## Al5 Ni4 Rh1(111) (P4/mmm)
ML-r2SCAN results
surface energy σ: 2.01 J/m²

## Zn in an hcp Co matrix (T = 700 K)
ML-r2SCAN results
Gibbs free energy of grain boundary segregation: -0.13 eV

## N5 Ta1 Y2 Zn2 (P1), H_i
ML-HSE06 results
remark: further charges may be stable
(+1/0) donor level above the valence band: 2.18 eV

## V3Ga2Al (P-421m), (101) surface
ML-r2SCAN results
workfunction: 4.34 eV

## Be1 Bi1 Li1(001) (Pnma)
ML-r2SCAN+D4 results
E_vac − E_VBM: 3.62 eV

## La1 Nb3 O9 (C2)
ML-r2SCAN results
G: 62 GPa

## Hg in the W matrix (T = 450 K)
ML-r2SCAN results
Gibbs free energy of grain boundary segregation: -1.79 eV

## S1 Se2 Te1 Zn4 (I-42m), neutral V_S, S-rich chemical potentials
ML-r2SCAN+rVV10 results
ΔEf: 4.04 eV

## Ga7 Mg6 Pd16 (Fm-3m)
ML-r2SCAN results
G: 40.6 GPa

## silicon barium boron oxynitride glass (Ba/(Si+Ba+B) = 0.3, B/(Si+Ba+B) = 0.17, N/(N+O) = 0.38)
ML-r2SCAN+rVV10 results
remark: a learned potential made the glass
mass per unit volume: 3.67 g/cm³

## Ag1 Ni1 Sr3 (C2/m)
ML-r2SCAN results
ΔEf: -0.06 eV per atom

## Be2TeSe (Cmmm)
ML-r2SCAN+rVV10 results
bulk modulus B0: 64 GPa

## Al1 Zn2 Zr2 (R3m)
ML-r2SCAN results
predicted bandgap: 0.00 eV

## Al0.6875Ga0.3125As/Hg0.125Cd0.875S grown on GaAs(110)
ML-HSE06 + SOC results
remark: this method failed a lab check
valence-band edge of Al0.6875Ga0.3125As above that of Hg0.125Cd0.875S: 0.91 eV

## C1 Nb2 Pd1 (P63/mmc)
ML-r2SCAN+rVV10, from the Fermi surface results
average plasma frequency: 4.70 eV

## B3 Li1 N23 Sc1 Si12 W2 (I-4)
ML-r2SCAN results
predicted bandgap: 1.25 eV